Estimates, from a fitted model

# ML-estimated high-frequency permittivity; ML-estimated hardness [GPa]; ML-estimated formation energy [eV/atom]; ML-estimated atomic volume [Å^3]; ML-estimated band gap [electronvolts]
orthorhombic niobium oxide Nb3O7 (Cmce): 4.79 7.3 -2.8 14.29 3.36
iron copper chromium sulfide Fe0.12Cu0.88Cr2S4: 10.9 4.1 -0.79 17.03 0.77
InHoCF2: 4.83 4.5 -2.1 15.85 2.10
tantalum(IV) iodide: 6.7 1.0 -0.53 36.6 1.14
Ge3BaO7: 3.14 6.5 -2.3 13.60 4.87
samarium cobalt oxide Sm2CoO4: 4.63 7.5 -3.0 12.95 2.87
Cs2CdSe2: 4.06 0.75 -1.2 38.1 3.13
Cs2La2Ti3O10: 4.55 6.2 -3.3 14.43 3.49